According to ML-DFT (PBEsol), intermetallic TaGaSn (210) in P4/nmm has an E_surf of 1.25 J/m2.